Crystal & Space group & Functional & Remark & Result \\
\hline
Mg-ended KMgF$_{3}$(001) with a Cu$_{3}$Au(111) overlayer & - & ML-r2SCAN+rVV10 with HSE06 band edges & - & n-SBH 4.85 eV \\
rhombohedral B$_{6}$As(10-11)/rhombohedral LiRhO$_{2}$(10-14) stack & - & ML-r2SCAN+rVV10 with HSE06 band edges & - & valence band offset of B$_{6}$As with respect to LiRhO$_{2}$ -0.20 eV \\
Bi$_{24}$HfO$_{40}$Pt & F-43m & ML-DFT-r2SCAN & - & effective hole mass 7.8 m_0 \\
junction between YAl$_{x}$In$_{1-x}$O$_{3}$ (x = 0.25) and La$_{x}$Bi$_{1-x}$ScO$_{3}$ (x = 0.5), (001) orientation, at the in-plane lattice constant of La$_{0.5}$Y$_{0.5}$AlO$_{3}$ & - & an ML model of a dielectric-dependent hybrid + spin-orbit coupling & this method failed a lab check & valence band offset of YAl$_{0.25}$In$_{0.75}$O$_{3}$ with respect to La$_{0.5}$Bi$_{0.5}$ScO$_{3}$ -0.79 eV \\